Machine-learning estimates, not calculations

At the surrogate HSE06 hybrid DFT level, Re on Ga's site next to Ti on Ga's site in wurtzite GaN [P63mc] shows an Eb (positive = bound) for neutral defects of 0.61 eV.
According to surrogate HSE06 hybrid DFT, the O-Cl pair (O_i–Cl_i) in silicon (Si) has an Eb (positive = bound) for Fermi level in the middle of the gap of 0.72 eV.
According to ML-estimated HSE06 hybrid DFT, the vacancy-Zr pair (V_Zn–Zr_Zn) in zinc oxide (ZnO) has an Eb (positive = bound) for Zr_Zn^•• + V_Zn′ -> (Zr_Zn–V_Zn)^• of 1.54 eV.
At the ML-estimated HSE06 hybrid DFT level, the Na-F pair (Na_i–F_O) in orthorhombic hafnium oxide (HfO2) [Pca2_1, #29] shows an Eb (positive = bound) for Fermi level in the middle of the gap of -0.14 eV.
According to estimated HSE06 hybrid DFT, Ca on Zr's site next to interstitial O in monoclinic ZrO2 [P21/c] has an Eb (positive = bound) for neutral defects of 1.4 eV.
According to ML-predicted HSE06 hybrid DFT, the vacancy-Re pair (V_In–Re_In) in bixbyite indium oxide has an Eb (positive = bound) for Re_In^••• + V_In′′′ -> (Re_In–V_In)^× of 3.84 eV.
At the ML-HSE06 hybrid DFT level, O on Si's site next to interstitial F in α-quartz SiO2 [P3221] shows an Eb (positive = bound) for neutral defects of 3.7 eV.
According to ML-estimated HSE06 hybrid DFT, Ba on Al's site next to Be on Al's site in θ-Al2O3 [C2/m] has an Eb (positive = bound) for Ba_Al^× + Be_Al′ -> (Ba_Al–Be_Al)′ of 1.06 eV.
According to estimated HSE06 hybrid DFT, C on N's site next to Cu on B's site in BN [F-43m] has an Eb (positive = bound) for C_N′ + Cu_B′′ -> (C_N–Cu_B)′′′ of -2.05 eV.
According to estimated HSE06 hybrid DFT, the Be-Ba pair (Be_i–Ba_C) in 4H-silicon carbide [P6_3mc, #186] has an Eb (positive = bound) for neutral defects of 3.2 eV.
At the ML-HSE06 hybrid DFT level, the vacancy-Si pair (V_Al–Si_N) in aluminum nitride (AlN) shows an Eb (positive = bound) for Si_N′ + V_Al′′′ -> (Si_N–V_Al)′′′′ of -0.37 eV.
At the estimated HSE06 hybrid DFT level, the La-Cl pair (La_Be–Cl_O) in α-beryllium oxide shows an Eb (positive = bound) for Cl_O^• + La_Be′ -> (Cl_O–La_Be)^× of 2.52 eV.
At the ML-estimated HSE06 hybrid DFT level, the Ta-S pair (Ta_Sn–S_O) in rutile tin dioxide [P4_2/mnm, #136] shows an Eb (positive = bound) for S_O^•••••• + Ta_Sn^• -> (S_O–Ta_Sn)^••••••• of -1.1 eV.
At the surrogate HSE06 hybrid DFT level, the Zn-Ga pair (Zn_Al–Ga_As) in aluminum arsenide (AlAs) shows an Eb (positive = bound) for neutral defects of 1.07 eV.
At the estimated HSE06 hybrid DFT level, the O-Na pair (O_i–Na_Zn) in monoclinic IGZO (InGaZnO4) [P2/m, #10] (alloy with ordered site occupancy) shows an Eb (positive = bound) for Na_Zn^× + O_i^• -> (Na_Zn–O_i)^• of 0.98 eV.
According to ML-predicted HSE06 hybrid DFT, the Y-Cu pair (Y_In–Cu_In) in indium phosphide (InP) has an Eb (positive = bound) for Cu_In′′ + Y_In^× -> (Cu_In–Y_In)′′ of 0.05 eV.
At the ML-predicted HSE06 hybrid DFT level, the La-Ge pair (La_C–Ge_C) in diamond (carbon) shows an Eb (positive = bound) for Ge_C^× + La_C^× -> (Ge_C–La_C)^× of 0.08 eV.
According to estimated HSE06 hybrid DFT, vanadium at an interstitial site paired with the S vacancy in molybdenite (molybdenum disulfide) [P6_3/mmc, #194] has an Eb (positive = bound) for V_S′ + vanadium_i^•• -> (V_S–vanadium_i)^• of 2.12 eV.
At the surrogate HSE06 hybrid DFT level, the Cu-B pair (Cu_Ca–B_Ca) in cubic calcium fluoride shows an Eb (positive = bound) for Fermi level at the conduction band minimum of 0.3 eV.
According to ML-predicted HSE06 hybrid DFT, the F-Re pair (F_i–Re_Ga) in β-gallium oxide has an Eb (positive = bound) for neutral defects of 2.89 eV.
According to ML-estimated HSE06 hybrid DFT, Ag on Zr's site next to K on Zr's site in ZrSiO4 [I41/amd] has an Eb (positive = bound) for Ag_Zr′ + K_Zr^× -> (Ag_Zr–K_Zr)′ of 1.12 eV.
At the ML-estimated HSE06 hybrid DFT level, the La-B pair (La_Hf–B_Zr) in monoclinic HZO (HfZrO4) [Pc, #7] (alloy with ordered site occupancy) shows an Eb (positive = bound) for neutral defects of 1.68 eV.
According to surrogate HSE06 hybrid DFT, the Si-Se pair (Si_As–Se_As) in gallium arsenide (GaAs) has an Eb (positive = bound) for neutral defects of 1.63 eV.
At the estimated HSE06 hybrid DFT level, the O-Ni pair (O_i–Ni_i) in zinc blende SiGe (alloy with ordered site occupancy) shows an Eb (positive = bound) for neutral defects of 0.37 eV.
At the ML-predicted HSE06 hybrid DFT level, the Re-N pair (Re_B–N_As) in cubic boron arsenide shows an Eb (positive = bound) for Fermi level at the valence band maximum of 0.73 eV.
At the surrogate HSE06 hybrid DFT level, the Ga-Cl pair (Ga_O–Cl_O) in ceria (CeO2) shows an Eb (positive = bound) for Cl_O^• + Ga_O^••• -> (Cl_O–Ga_O)^•••• of 0.24 eV.
At the surrogate HSE06 hybrid DFT level, a lanthanum divacancy (V_La–V_La) in rhombohedral lanthanum aluminate shows an Eb (positive = bound) for V_La′ + V_La′ -> (V_La–V_La)′′ of 1.17 eV.
According to ML-predicted HSE06 hybrid DFT, the H-Mn pair (H_i–Mn_Ga) in gallium phosphide (GaP) has an Eb (positive = bound) for Fermi level at the conduction band minimum of -0.07 eV.
At the estimated HSE06 hybrid DFT level, the Mg-C pair (Mg_Ge–C_Ge) in germanium (Ge) shows an Eb (positive = bound) for neutral defects of 0.76 eV.
At the ML-HSE06 hybrid DFT level, the Cr-Te pair (Cr_i–Te_O) in hexagonal lanthanum oxide [P-3m1, #164] shows an Eb (positive = bound) for Te_O^× + Cr_i^•• -> (Te_O–Cr_i)^•• of 0.72 eV.
At the estimated HSE06 hybrid DFT level, Na on Zn's site next to interstitial C in zinc-blende ZnS [F-43m] shows an Eb (positive = bound) for Na_Zn′ + C_i^•• -> (Na_Zn–C_i)^• of 1.46 eV.